Learned estimates of DFT results for real and hypothetical materials (not simulated directly):

ML-BEEF-vdW, on RPBE's structures predicts that a (011)-oriented surface of orthorhombic TaWGa [Cmcm] has an adsorption energy ΔE_ads of CO calculated with the BEEF-vdW functional of -1.99 eV.

ML-r2SCAN+rVV10 predicts that a (210)-oriented surface of orthorhombic Cs₂Cd₂BrCl₅ [Pmc2₁] has a specific surface energy of 0.32 J m⁻².